Estimated by a model fitted to DFT

Vacancy-assisted K on Y sites (with V_Y) carrying total charge -5 in Y2O3 (bixbyite) was studied in ML-predicted r2SCAN, where its diffusion barrier equals 2.5 eV.